Surrogate-model predictions

germanium oxide [P3<sub>1</sub>21, No. 152], P<sub>i</sub> diffusion, α-quartz, q=+1; surrogate HSE06; migration barrier 1.32 eV